Estimates from a network trained on simulations for real and hypothetical materials (not simulated directly):

YCoGa₅ in P4/mmm was studied in ML-r2SCAN, where its net magnetic moment μ equals 0.000 Bohr magnetons per atom.